{"compound": "NH4Lu(HPO3)2", "space_group": "P63mc, No. 186", "method": "ML-DFT-HSE06", "electronic permittivity": 2.48}
{"compound": "Ba2SrMoO6", "space_group": "R-3, No. 148", "method": "ML-DFT-HSE06", "electronic permittivity": 4.13}
{"compound": "ordered SrCd0.5Mg0.5Se2", "space_group": "P2/m, No. 10", "method": "ML-DFT-HSE06", "electronic permittivity": 5.79}
{"compound": "Pr2CoGaO6", "space_group": "R-3, No. 148", "method": "ML-DFT-r2SCAN", "electronic permittivity": 5.84}
{"compound": "HgCl2", "space_group": "I-43m, No. 217", "method": "ML-PBE0", "electronic permittivity": 3.27}
{"compound": "TbRhO3", "space_group": "I222, No. 23", "method": "ML-DFT-HSE06", "electronic permittivity": 5.96}
{"compound": "ordered BeS0.5Se0.5", "space_group": "P-4m2, No. 115", "method": "ML-r2SCAN and r2SCAN+rVV10", "electronic permittivity": 5.33}
{"compound": "ordered K0.25Rb0.75AlCl2F2", "space_group": "P-1, No. 2", "method": "ML-DFT-r2SCAN", "electronic permittivity": 2.18}
{"compound": "MnNbCu7Si3S12", "space_group": "P-1, No. 2", "method": "ML-DFT-r2SCAN", "electronic permittivity by r2SCAN": 7.92}
{"compound": "ordered Sr0.5Ca0.5TeO3", "space_group": "Pnma, No. 62", "method": "ML-DFT-r2SCAN", "electronic permittivity by r2SCAN": 3.31}
{"compound": "ordered MgSe0.5S0.5", "space_group": "C2221, No. 20", "method": "ML-HSEsol", "electronic permittivity": 4.02}
{"compound": "BaSbPO6", "space_group": "P-1, No. 2", "method": "ML-DFT-HSE06", "electronic permittivity": 2.90}